Task: estimate the ML-DFT (r2SCAN) result for Rh9 Y1 Zr2 (R-3m).
Answer: average interband contribution to Im(ε) in the 800–2500 nm range 65.1

Q: What does ML-DFT (r2SCAN) give for CaAgAu4Ga2 (R-3m)?
A: The average interband contribution to Im(ε) in the 800–2500 nm range is 40.0.

Q: What does ML-DFT (r2SCAN) give for Al1 Hf6 Mo2 (C2/m)?
A: The average interband contribution to Im(ε) in the 800–2500 nm range is 43.8.

Task: estimate the ML-DFT (r2SCAN) result for Fe3 Ho2 Si4 (P21/c).
Answer: average interband contribution to Im(ε) in the 800–2500 nm range 31.9